Predictions of a model fitted to DFT for real and hypothetical materials (not calculations):

crystal; symmetry; case; theory; result
TiSi2; P6222; (10-11) surface; ML-DFT (r2SCAN); work function 4.62 eV
Cs₂Cu₂SSe; Amm2, no. 38; -; ML-hybrid DFT (HSE06); estimated band gap 2.63 eV